Surrogate-model predictions

estimated r2SCAN+rVV10 gives the MnSb (10-10) (P6_3/mmc)/Ag (110) (Fm-3m) interface an ideal work of separation of 1.65 J/m2. estimated r2SCAN+rVV10 predicts that Pm-3m LaZn(111) on P-3m1 MgBe2N2(0001) (remark: this method failed a lab check: work of separation) has an ideal work of separation of 0.89 J/m2. estimated r2SCAN+rVV10 gives R-3m Ca2AsI(10-14) on Pnnm In4Te3(010) an ideal work of separation of 0.36 J/m2. estimated r2SCAN+rVV10 predicts that the CuAl2 (110) (I4/mcm)/PbS (111) (Fm-3m) interface (remark: this method failed a lab check: work of separation) has an ideal work of separation of 0.9 J/m2. estimated r2SCAN+rVV10 gives the interface between Zr (0001) and S-ended Ti2SC (0001) (remark: this method has passed no lab check, and failed one on pairs that react) an ideal work of separation of 3.45 J/m2. estimated r2SCAN+rVV10 gives Pm-3m CoAl(100) on Fm-3m NdSe(100) an ideal work of separation of 3.1 J/m2. estimated r2SCAN+rVV10 gives P2/c ZnWO4(110) on P63/mmc Al5C3N(0001) an ideal work of separation of 1.58 J/m2. estimated r2SCAN+rVV10 predicts that the InPO4 (010) (Cmcm)/RbHoSe2 (10-11) (R-3m) interface has an ideal work of separation of 0.59 J/m2. estimated r2SCAN+rVV10 gives Pt(001) on ZrC(110) (rock salt structure) (remark: this method has passed no lab check, and failed one on pairs that react) an ideal work of separation of 4.92 J/m2. estimated r2SCAN+rVV10 predicts that the Ru2B3 (10-12) (P6_3/mmc)/InGaO3 (0001) (P6_3/mmc) interface (remark: this method failed a lab check: work of separation) has an ideal work of separation of 2.28 J/m2. estimated r2SCAN+rVV10 gives the YPt3 (110) (Pm-3m)/NbTe2 (20-1) (C2/m) interface an ideal work of separation of 1.88 J/m2. estimated r2SCAN+rVV10 predicts that I41/amd Mo2N(100) on Cmcm Pd3Te2(110) has an ideal work of separation of 2.48 J/m2. estimated r2SCAN+rVV10 predicts that the MgV2O6 (001) (C2/m)/Na2PtO2 (011) (Immm) interface has an ideal work of separation of 0.83 J/m2. estimated r2SCAN+rVV10 gives the interface between Ce (001) and Ti5Si3 (10−10) (remark: this method has passed no lab check, and failed one on pairs that react) an ideal work of separation of 2.7 J/m2. estimated r2SCAN+rVV10 predicts that the AlN (10-10) (P6_3mc)/Nb2O5 (001) (C2/c) interface has an ideal work of separation of 1.1 J/m2. estimated r2SCAN+rVV10 gives the TiIr3 (111) (Pm-3m)/CdAs2 (100) (I4_122) interface (remark: this method failed a lab check: work of separation) an ideal work of separation of 2.25 J/m2.